Estimated by a model fitted to DFT

GaP [F-43m], C_P-V_P pair carrying total charge -2, zinc-blende by ML-predicted HSE06 -> hopping barrier for long-range diffusion 2.67 eV
GaN [P63mc], migration of interstitial Mo, wurtzite, charge 0 by ML-estimated r2SCAN -> hopping barrier for long-range diffusion 1.78 eV
LaAlO3, Mn interstitial with charge +2, rhombohedral by ML-estimated r2SCAN -> migration energy 1.45 eV
monoclinic ZrO2, interstitial Ge atoms with charge +2 by ML-r2SCAN -> energy barrier for diffusion (excluding formation) 2.87 eV
Si2N2O [Cmc21], diffusing Hf interstitials in charge state +1, orthorhombic by surrogate r2SCAN -> migration barrier 1.09 eV
CoSi2 [Fm-3m], Sc hopping via vacancies, fluorite-type, on Co's site, paired with a vacancy of Co by surrogate r2SCAN -> migration enthalpy 2.72 eV
Al2O3, Nb_Al bound to a nearest-neighbour Al vacancy [-1], corundum by ML-estimated r2SCAN -> migration barrier 2.75 eV
HfO2 [P21/c], Be_Hf-V_Hf pair in the -6 charge state, monoclinic by ML-estimated r2SCAN -> migration energy 1.85 eV
Y2O3 [Ia-3], +2 state of diffusing S interstitials, bixbyite by surrogate r2SCAN -> diffusion barrier 1.66 eV
orthorhombic YF3, interstitially diffusing B in the +3 charge state by ML-predicted r2SCAN -> migration barrier 1.06 eV
SiC [P63mc], N on the C site paired with a C vacancy with charge +1, 4H by surrogate r2SCAN -> migration barrier 4.06 eV
SnO2 [P42/mnm], Pt(i) in charge state 0, rutile by ML-r2SCAN -> kinetic barrier to long-range diffusion 0.79 eV
InP [F-43m], H migration by the interstitial mechanism, zinc-blende, charge -1 by ML-predicted r2SCAN -> long-range migration barrier 1.09 eV
AlN [P63mc], Re migration by the interstitial mechanism, wurtzite, charge +3 by ML-predicted HSE06 -> hopping barrier for long-range diffusion 2.37 eV
Co [P63/mmc], Sr migration by the vacancy mechanism, hcp, on Co's site, paired with a vacancy of Co by ML-estimated r2SCAN -> migration enthalpy 1.59 eV
AlAs, mobile interstitial Br in the -1 charge state, zinc-blende by ML-predicted r2SCAN -> migration barrier 1.13 eV
YOF, mobile interstitial Si, q = +4, rhombohedral by estimated HSE06 -> migration barrier 2.19 eV
bulk 2H-MoS2, H_i [+1] by surrogate HSE06 -> migration barrier 0.57 eV
GeO2 [P3121], interstitial Fe atoms in charge state +1, α-quartz by surrogate r2SCAN -> migration barrier 0.21 eV
rhombohedral LiTaO3, interstitial Pt [+2] by estimated r2SCAN -> migration barrier 2.22 eV
bulk hexagonal BN, K on interstitial sites in the +1 charge state by estimated r2SCAN -> diffusion barrier 0.3 eV
Cu2O, interstitial Zn atom in charge state +2, cuprite by ML-r2SCAN -> diffusion barrier 0.22 eV
GaAs, diffusing W interstitials with charge +1, zinc-blende by ML-estimated r2SCAN -> migration barrier 1.32 eV
SiO2 [P3221], 0 state of Se on the O site paired with a O vacancy, α-quartz by ML-estimated HSE06 -> migration barrier 5.18 eV
ZnO [P63mc], He(i) with charge +2, wurtzite by ML-estimated r2SCAN -> migration barrier 0.99 eV
ZnSe, Sb_Zn-V_Zn pair carrying total charge -1, zinc-blende by ML-predicted r2SCAN -> migration barrier 1.63 eV
CaF2 [Fm-3m], +2 state of O_int, fluorite-type by ML-predicted r2SCAN -> hopping barrier for long-range diffusion 1.27 eV
BeO, C interstitial in the +4 charge state, wurtzite by ML-predicted HSE06 -> migration barrier 2.76 eV
GaSb, B interstitial in the +3 charge state, zinc-blende by estimated HSE06 -> migration barrier 0.88 eV
silicon, Al interstitial with charge +3 by surrogate r2SCAN -> diffusion barrier 1.02 eV
In2O3, interstitial H, q = -1, bixbyite by ML-predicted HSE06 -> migration barrier 1.31 eV
anatase TiO2, +3 state of vacancy-assisted F on O sites (with V_O) by estimated HSE06 -> long-range migration barrier 1.28 eV